Estimates, from a fitted model

# ML-estimated room-temperature thermal conductivity [W/(m K)]
Rb3VTe4 | 0.68
MgAg0.965Co0.004Ni0.001Sb0.99 | 4.77
Ge0.09Si0.91 | 35.4
Li2RuTeO6 | 4.24
Li2TlGaCl6 | 0.61
BaBr3 | 0.66
Ba2ScGaTe5 (Cmc21) | 0.72
V1.1Se0.17Te1.83 | 1.24
ZnHfSb2 | 13.1
BaLa4Mg2Mo2O15 | 1.95
Sr6Sm2H2Se3S5 | 1.33
TiRu4Sb12 | 2.04
LaEu3S2O4 | 3.12
In0.89Bi0.11 | 23.0
Cu0.88Ag0.1In0.92Nd0.08Te2 | 1.67
ScLuO3 (R-3c) | 4.11